Q: What does ML-r2SCAN meta-GGA give for Ga1 Sn2 Tl1 (P4/mmm)?
A: The electronic DOS at the Fermi energy is 0.460 per eV per atom.

Q: What does ML-r2SCAN meta-GGA give for Pd5 Sc2 Sn1 (I4/mmm)?
A: The electronic DOS at the Fermi energy is 0.466 per eV per atom.

Q: What does ML-r2SCAN meta-GGA give for P1 W2 (P2₁/m)?
A: The electronic DOS at the Fermi energy is 0.412 per eV per atom.

Task: estimate the ML-r2SCAN meta-GGA result for Au1 La4 Ni2 (Cc).
Answer: electronic DOS at the Fermi energy 0.87 per eV per atom

Task: estimate the ML-r2SCAN meta-GGA result for Al8 Nd1 Sc1 Ti7 (Pc).
Answer: electronic DOS at the Fermi energy 0.571 per eV per atom

Q: What does ML-r2SCAN meta-GGA give for Au1 Ge1 Pd1 Rh1 (F4̄3m)?
A: The electronic DOS at the Fermi energy is 0.586 per eV per atom.

Task: estimate the ML-r2SCAN meta-GGA result for Au1 Fe1 Sc3 (Cmcm).
Answer: electronic DOS at the Fermi energy 0.75 per eV per atom

Q: What does ML-r2SCAN meta-GGA give for In4 Ir1 Mn1 (P4/mmm)?
A: The electronic DOS at the Fermi energy is 0.386 per eV per atom.